Q: What does ML-DFT (r2SCAN) give for SmOCl [Pnma, no. 62]?
A: The vibrational free energy (600 K) is -116 meV/atom.